Estimates from a network trained on simulations for possibly hypothetical materials (not first-principles results).

When a neutral Zn vacancy (V_{Zn}) in cobalt zinc boride Co7ZnB4 (space group Pmm2) (Zn-rich) is calculated with ML-r2SCAN meta-GGA, the defect formation energy is 1.3 eV.